hexagonal BeGeAs2 (space group #176) / ML-r²SCAN+rVV10 and r²SCAN / mean longitudinal polar phonon: 40.6 meV
triclinic AlGe3P2 (space group #1) / ML-DFT (r2SCAN) / mean longitudinal polar phonon: 37.7 meV
monoclinic GeSeS (space group #14) / ML-r²SCAN+rVV10 and r²SCAN / mean longitudinal polar phonon: 33.5 meV
monoclinic SmTaPtO6 (space group #15) / ML-DFT (r2SCAN) / mean longitudinal polar phonon: 55.6 meV
rhombohedral Li4LaGdI2O12 (space group #148) / ML-DFT (r2SCAN) / mean longitudinal polar phonon: 59.2 meV
tetragonal TbHgS2 (space group #122) / ML-DFT (r2SCAN) / mean longitudinal polar phonon: 24.6 meV
RaSr2(VO4)2 (space group R-3m) / ML-DFT (r2SCAN) / mean longitudinal polar phonon: 38.2 meV
monoclinic KAg3Se2 (space group #12) / ML-DFT (r2SCAN) / mean longitudinal polar phonon: 15.6 meV
rhombohedral Ba6CaZr(BO3)6 (space group #148) / ML-DFT (r2SCAN) / mean longitudinal polar phonon: 50.8 meV
cubic BaMgGe (space group #198) / ML-DFT (r2SCAN) / mean longitudinal polar phonon: 19.9 meV
orthorhombic Tl2SnAs2Se6 (space group #41) / ML-r²SCAN+rVV10 and r²SCAN / mean longitudinal polar phonon: 13.7 meV
triclinic BaMgTlGe2S6 (space group #2) / ML-DFT (r2SCAN) / mean longitudinal polar phonon: 20.7 meV
monoclinic TaGa3FeO8 (space group #9) / ML-DFT (r2SCAN) / mean longitudinal polar phonon: 69.3 meV
tetragonal Ca4SbAsO (space group #107) / ML-r²SCAN+rVV10 and r²SCAN / mean longitudinal polar phonon: 32.0 meV
rhombohedral RbBaTiTaO6 (space group #160) / ML-DFT (r2SCAN) / mean longitudinal polar phonon: 78.5 meV
ScInSe2 (space group R3m) / ML-DFT (r2SCAN) / mean longitudinal polar phonon: 20.0 meV
orthorhombic MnHo2Te4 (space group #62) / ML-DFT (r2SCAN) / mean longitudinal polar phonon: 19.8 meV
orthorhombic CaLu2O4 (space group #62) / ML-DFT (r2SCAN) / mean longitudinal polar phonon: 62.3 meV
monoclinic Mg(NH2)2 (space group #14) / ML-DFT (r2SCAN) / mean longitudinal polar phonon: 65.1 meV
rhombohedral Ta6AgSn2P3O27 (space group #167) / ML-DFT (r2SCAN) / mean longitudinal polar phonon: 69.0 meV
orthorhombic chromium phosphate (CrPO4) (space group #62) / ML-r²SCAN+rVV10 and r²SCAN / mean longitudinal polar phonon: 86.3 meV
KCuPO4 (space group P21) / ML-DFT (r2SCAN) / mean longitudinal polar phonon: 45.5 meV
SnO (space group Pnma) / ML-r²SCAN+rVV10 and r²SCAN / mean longitudinal polar phonon: 55.4 meV
triclinic Ba2Ga2Si2Te4S (space group #2) / ML-r²SCAN+rVV10 and r²SCAN / mean longitudinal polar phonon: 17.2 meV